To the reader: each result here is what a machine-learned model estimates the named functional would give, not a calculation or measurement. Some random noise has been added.

Method: ML-estimated HSE06; property: binding energy of the complex (neutral pair from neutral constituents, positive means attraction); structure: the Al-B pair (Al_{i}–B_{i}) in cubic Sc2O3; value: 0.4 eV.
We consider the titanium-copper pair (Ti_Be–Cuᵢ) in wurtzite BeO, for which the ML-estimated HSE06 binding energy Eb (> 0 is attractive) for neutral pair from neutral constituents is 0.5 eV.
Our ML-estimated HSE06 estimate of the pair binding energy (energy cost of separating the pair) for neutral defects for an As substitutional on Ga paired with a vacant P site in zinc-blende GaP is about 2.6 eV.
[ML-estimated HSE06] The complex binding energy for neutral defects (positive means attraction) for H on Te's site next to N on Te's site in ZnTe (F-43m) is about 0.9 eV.
If ML-estimated HSE06 is used for the V_{Cu}–Ti_{i} center in cuprite (Cu2O), the resulting E_bind (energy cost of separating the pair) for neutral defects is about 2.79 eV.
In the ML-estimated HSE06 description of the (V_{Zr}–Sr_{Si}) defect complex in zircon-type O4SiZr, the binding energy (positive if they attract) (between neutral defects) is about 3.47 eV.
ML-estimated HSE06 predicts the complex binding energy (positive if bound) for neutral defects for substitutional Na on the Mo site adjacent to interstitial S in molybdenite (molybdenum(IV) sulfide) (P6₃/mmc) to be 1.5 eV.
ML-estimated HSE06 | substitutional Ga on the B site neighboring substitutional O on the N site in h-BN (#194) | binding energy (positive if they attract) (between neutral defects) | 2.2 eV
The ML-estimated HSE06 functional places the binding energy (positive if they attract) (between neutral defects) for Mg on Si's site next to interstitial H in Si2N2O (Cmc21) at 5.16 eV.
The ML-estimated HSE06 result for the binding energy of the complex (neutral defects, positive means attraction) of oxygen on the selenium site paired with the fluorine interstitial in 2H-tungsten diselenide is 0.5 eV.
Result for interstitial silver adjacent to interstitial gold in ordered Hf0.5Zr0.5O2 (Pc, No. 7, alloy with ordered site occupancy), ML-estimated HSE06 level, binding energy Eb (neutral pair from neutral constituents, positive = bound): 3.03 eV.
For O on As's site next to interstitial Hf in cubic BAs (F-43m), the binding energy E_b (isolated defects minus complex) for neutral defects at the ML-estimated HSE06 level of theory is about 3.58 eV.
Checked the ML-estimated HSE06 pairing energy (neutral pair from neutral constituents, > 0 is attractive) for a defect pair of C at the O position and N at the O position in rutile (titanium dioxide) and got about 2.2 eV.
In the ML-estimated HSE06 description of one Co atom in place of a host Te atom and As at a site normally held by Mo side by side in single-layer molybdenum ditelluride (remark: all defects neutral), the binding energy is 1.4 eV.
Density functional theory with ML-estimated HSE06 puts the pair binding energy (neutral defects, positive if bound) for Pd on B's site next to interstitial Cr in BN (F-43m) at about 2.82 eV.
For the neutral complex binding energy for the Te-on-S substitution directly beside substitutional Si on the S site in single-layer tungsten disulfide, the ML-estimated HSE06 value is 0.6 eV.
